Properties predicted by machine learning for real and hypothetical materials (not calculations)

## P-62m SrP (10-10) on a Fd-3m Ge (111) substrate
ML-r2SCAN+rVV10 results
remark: this method failed a lab check
interfacial work of separation: 1.69 J/m^2

## Lu2ZnSe4 (P-3m1)
ML-r2SCAN+rVV10 results
me*: 0.43 m0

## La2HfPaIn10Tc2 (Fm-3m)
ML-r2SCAN+rVV10 results
plasma energy ħω_p: 2.74 eV

## Se0.64Sb0.23In0.13 glass
ML-r2SCAN meta-GGA results
remark: a learned potential made the glass
dielectric constant κ (static): 25.7

## Hg0.0625Mg0.9375S/GaAs0.125P0.875 on GaAs(001)
ML-HSE06 + SOC results
remark: this method failed a lab check
valence band offset of Hg0.0625Mg0.9375S with respect to GaAs0.125P0.875: -1.94 eV

## S0.75Ge0.13Sb0.12 glass
an ML model of a learned potential results
mass density (ρ): 2.81 g cm⁻³

## B in hcp Co at 850 K
ML-r2SCAN meta-GGA results
grain boundary segregation free energy: -1.27 eV

## K2Rb4U3IBr17 (P-31c)
ML-r2SCAN+rVV10 results
shear modulus: 5.2 GPa

## La4GaSi3 (Pmm2)
ML-r2SCAN meta-GGA results
shear modulus: 41.6 GPa

## Fm-3m Cu(111) on R-3m RbLuSe2(0001)
ML-r2SCAN+rVV10 with HSE06 band edges results
remark: this method failed a lab check
electron injection barrier: 2.69 eV

## CdS1−xTex (x = 0.25)/HgxMg1−xSe (x = 0.375) heterostructure on a (001) InAs0.5P0.5 substrate
ML-HSE06 + SOC results
remark: this method failed a lab check
conduction band offset of Hg0.375Mg0.625Se with respect to CdS0.75Te0.25: 0.00 eV

## Si4Bi21Sb6Se3S6 (F-43m)
ML-r2SCAN+rVV10 results
shear modulus: 12.2 GPa

## CuInHfS3 (P21/m)
ML-r2SCAN meta-GGA results
remark: without LO-TO splitting
highest Γ-point phonon frequency: 327 1/cm

## Ca2Ga2S5(010) surface (Pbca)
ML-r2SCAN meta-GGA results
IP: 5.50 eV

## Ti host with Fe solute at T = 550 K
ML-r2SCAN meta-GGA results
grain boundary segregation free energy: -0.39 eV

## Zr3Au4Sn4 (P-43m), neutral Sn vacancy, Sn-rich
ML-r2SCAN meta-GGA results
formation energy E_f: 3.38 eV

## ZnAgF6 (P-1)
ML-r2SCAN and HSE06 results
static dielectric constant: 7.6

## Gd2Po3 (Pnma)
ML-r2SCAN+rVV10 results
mh: 0.44 m0

## ZrHf4S8 (Fm-3m)
ML-r2SCAN meta-GGA results
enthalpy of formation: -1.77 eV per atom

## LaHf2TaC2Ba2 (R-3m)
ML-r2SCAN meta-GGA results
bulk modulus: 51.2 GPa

## CaMgIr2Rh2 (P-3m1)
ML-r2SCAN meta-GGA results
plasma energy ħω_p: 4.47 eV

## monolayer WSe2 on NiSi2(111)
ML-r2SCAN+rVV10 results
work per unit area to rigidly separate the interface: 0.36 J/m^2

## La2YZnFe (P4/mmm)
ML-r2SCAN meta-GGA results
predicted Eg: 0.00 eV

## Pb(111) on LiTaO3(11−20) (lithium niobate structure)
ML-r2SCAN+rVV10 with HSE06 band edges results
electron injection barrier: 0.94 eV

## GaSe (P63/mmc), F substituting for Se
ML-HSE06 hybrid DFT results
remark: further charges may be stable
(+1/0) defect level above the top of the valence band: 0.78 eV

## Sc3HfPt5 (P63/mcm), (21-30) surface
ML-r2SCAN meta-GGA results
work function Φ: 3.82 eV

## Ba2NiAlN3 (Cmcm)
ML-r2SCAN meta-GGA results
optical permittivity ε_opt: 7.54

## CuSe(210) surface (P42/m)
an ML model of the study of adsorption in HSE06+D4 (starting from r2SCAN's structures) results
ΔE_ads(CH3) at the HSE06-D4 level: 0.76 eV

## Ca2Si (Pnma), La on Ca's site
ML-HSE06 hybrid DFT results
remark: further charges may be stable
(+1/0) defect level above the top of the valence band: 0.69 eV

## BaHfxSn1−xO3 (x = 0.5)/BaxPb1−xHfO3 (x = 0.5) heterostructure on a (001) SrHfO3 substrate
an ML model of a dielectric-dependent hybrid + SOC results
remark: this method failed a lab check
conduction band offset of Ba0.5Pb0.5HfO3 with respect to BaHf0.5Sn0.5O3: -1.41 eV

## Se0.59Sb0.17Si0.15Ge0.09 glass
an ML model of a learned potential results
mass density (ρ): 4.16 g cm⁻³

## Ba2Sn(111) surface (Pnma), from the bulk band edges
ML-r2SCAN meta-GGA results
IP: 2.29 eV